Machine-learning estimates, not calculations

At the ML-predicted r²SCAN+rVV10 level, rhombohedral GaF$_3$(10$\bar{1}$4) on monoclinic MgWO$_4$(110) shows a W$_{sep}$ of 1.6 J/m2.
According to ML-predicted r²SCAN+rVV10, NaCl-type ThGe(100) on cubic YH$_2$(110) has a W$_{sep}$ of 1.46 J/m2.
At the ML-predicted r²SCAN+rVV10 level, Pm-3m LaPd3(100) on P63/mmc Hf(0001) shows a W$_{sep}$ of 4.62 J/m2.
According to ML-predicted r²SCAN+rVV10, P63/mmc AuSn(10-11) on F-43m ScAuSn(100) (remark: this method failed a lab check: work of separation) has a W$_{sep}$ of 2.02 J/m2.
According to ML-predicted r²SCAN+rVV10, cubic CoSi$_2$(111) on hexagonal GaN(0001)B (remark: this method failed a lab check: work of separation) has a W$_{sep}$ of 2.28 J/m2.
At the ML-predicted r²SCAN+rVV10 level, a film of CoAl(110) on fluorite-type CaF$_2$(110) (remark: this method failed a lab check: a work of adhesion's change between two substrates) shows a W$_{sep}$ of 0.58 J/m2.
According to ML-predicted r²SCAN+rVV10, trigonal AlPO$_4$(10$\bar{1}$0) on orthorhombic PbO(100) has a W$_{sep}$ of 0.26 J/m2.
At the ML-predicted r²SCAN+rVV10 level, cubic HfW$_2$(100) on cubic NiMnSb(110) shows a W$_{sep}$ of 3.67 J/m2.
At the ML-predicted r²SCAN+rVV10 level, Pnnm Pd2B(101) on Fd-3m Mg2GeO4(111) (remark: this method failed a lab check: work of separation) shows a W$_{sep}$ of 2.14 J/m2.
According to ML-predicted r²SCAN+rVV10, Pm-3n V3Ge(100) on Pnma ScAlO3(100) (remark: this method failed a lab check: work of separation) has a W$_{sep}$ of 2.2 J/m2.
At the ML-predicted r²SCAN+rVV10 level, tetragonal HfSiS(001) on orthorhombic SrRuO$_3$(010) shows a W$_{sep}$ of 0.75 J/m2.
According to ML-predicted r²SCAN+rVV10, orthorhombic PbO(100) on rhombohedral IrF$_3$(0001) has a W$_{sep}$ of 1.06 J/m2.
According to ML-predicted r²SCAN+rVV10, hexagonal MoTe$_2$(0001) on hexagonal Sc$_2$O$_2$S(0001) has a W$_{sep}$ of 0.4 J/m2.
According to ML-predicted r²SCAN+rVV10, trigonal GaPO$_4$(10$\bar{1}$2) on monoclinic MgWO$_4$(010) has a W$_{sep}$ of 1.1 J/m2.
According to ML-predicted r²SCAN+rVV10, F-43m BAs(111)A on P-3m1 HfSe2(0001) has a W$_{sep}$ of 0.29 J/m2.
At the ML-predicted r²SCAN+rVV10 level, orthorhombic CaBr$_2$(110) on orthorhombic Te$_2$SO$_7$(010) shows a W$_{sep}$ of 0.24 J/m2.